| crystal | space group | case | method | percentage of κ_lat carried by phonon coherences |
|---|---|---|---|---|
| Be15Al2In2As16 | Aem2 | at 300 K | ML-r2SCAN+rVV10 | 3.1 |
| rhombohedral Li₇O₆Ta | R3 | at 300 K | ML-r²SCAN | 18.5 |
| BaSe3O7 | P21/c | at 300 K | ML-r²SCAN | 34.7 |
| trigonal BaO₈S₂Sr | P-3m1 | at 300 K | ML-r²SCAN | 27.3 |
| triclinic CoHO₅PZn | P-1 | at 300 K | ML-r2SCAN+U | 8.3 |
| rhombohedral B₆HoO₁₈Sr₆Y | R-3 | at 300 K | ML-r²SCAN | 34.8 |
| trigonal MgNpS₄Tl₂ | P-3c1 | at 300 K | ML-r2SCAN+rVV10 | 10.4 |
| monoclinic Ag₂In₂SSe₃ | C2 | at 300 K | ML-r²SCAN | 25.0 |